- orthorhombic YNC2 (Amm2, orthorhombic): ML-r2SCAN meta-GGA bulk modulus K 152 GPa